Surrogate-model predictions

| crystal | symmetry | system | theory | remark | result |
|---|---|---|---|---|---|
| hafnium zirconate | Pc | Be_Hf-V_O complex, ordered arrangement of the alloy atoms | ML-predicted HSE | shallow levels aren't counted | transition level above valence band (-1/-2) 4.66 eV |
| baddeleyite-type hafnium(IV) oxide | - | V_O-Cr_i complex | ML-estimated HSE | - | binding energy (positive if they attract) (between neutral defects) 1.4 eV |
| gold | - | diffusion of the Bi_Au-V_Au complex | ML-predicted r²SCAN | - | migration barrier 1.09 eV |
| 4H-carborundum | - | As_Si-Pt_C complex | ML-HSE | shallow levels aren't counted | transition level below conduction band (+2/+1) 2.27 eV |
| cubic calcium difluoride | - | Be_Ca-N_i complex | ML-predicted HSE | shallow levels aren't counted | transition level below conduction band (+1/0) 5.5 eV |
| monoclinic gallium sesquioxide | - | C_O-V_Ga complex | ML-HSE | - | binding energy (positive if they attract) (C_O(0) + v_Ga(-3) → C_O–v_Ga(-3)) 0.29 eV |
| platinum | - | migration of the fluorine interstitial | estimated r²SCAN | - | migration barrier 1.06 eV |
| indium monophosphide | - | C_P-Y_In complex | ML-estimated HSE | - | binding energy (positive if they attract) (between neutral defects) 0.15 eV |
| germanium | - | P_Ge-Li_i complex | ML-predicted HSE | shallow levels aren't counted | transition level below conduction band (+2/0) 0.2 eV |
| α-quartz silicon(IV) oxide | P3221 | K_i-O_i complex | surrogate HSE | - | binding energy (positive if they attract) (Fermi level at the valence band's top) -0.76 eV |
| wurtzite beryllium monoxide | - | Ga_Be-V_O complex | estimated HSE | shallow levels aren't counted | transition level below conduction band (+1/0) 2.92 eV |
| corundum aluminum(III) oxide | R-3c | migration of the tantalum interstitial, charge state +3 | ML-predicted HSE | - | migration barrier 3.44 eV |
| hexagonal La2O3 | P-3m1 | Fe on La's site next to Hf on La's site | ML-HSE | shallow levels aren't counted | transition level above valence band (+1/0) 2.61 eV |
| gallium monoarsenide | - | F_As-Te_As complex | surrogate HSE | - | binding energy (positive if they attract) (between neutral defects) 0.59 eV |
| cubic diamond (carbon) | - | defect pair of a substitutional vanadium atom and a carbon vacancy | estimated HSE | - | binding energy (positive if they attract) (vanadium_C(0) + v_C(-1) → vanadium_C–v_C(-1)) 8.31 eV |
| elemental silicon | - | defect pair of interstitial cobalt and interstitial vanadium | surrogate HSE | shallow levels aren't counted | transition level above valence band (+1/0) 0.75 eV |
| GaN | P63mc | Bi migration by the interstitial mechanism, wurtzite, charge +3 | ML-r²SCAN | - | migration barrier 1.51 eV |
| orthorhombic disilicon dinitride oxide | Cmc21 | migration of the hafnium interstitial, charge state +4 | surrogate r²SCAN | - | migration barrier 1.52 eV |
| hexagonal boron nitride | P63/mmc | diffusion of the Se_N-V_N complex, charge state +2 | ML-r²SCAN | - | migration barrier 5.51 eV |
| anatase titanium(IV) oxide | - | Hf_Ti-Si_Ti complex | ML-estimated HSE | - | binding energy (positive if they attract) (Hf_Ti(0) + Si_Ti(0) → Hf_Ti–Si_Ti(0)) 0.02 eV |
| ordered zinc-blende GeSi | F-43m | migration of the vanadium interstitial, charge state -1 | ML-predicted HSE | - | migration barrier 1.33 eV |
| magnesium monoxide | - | Nb_Mg-S_O complex | ML-predicted HSE | - | binding energy (positive if they attract) (Fermi level at the conduction band's bottom) 0.75 eV |
| tetragonal tin(II) oxide | P4/nmm | migration of the hydrogen interstitial, charge state -1 | surrogate r²SCAN | - | migration barrier 0.51 eV |
| zinc telluride | - | Hf_Zn-P_Zn complex | surrogate HSE | - | binding energy (positive if they attract) (Hf_Zn(+2) + P_Zn(+1) → Hf_Zn–P_Zn(+3)) -0.37 eV |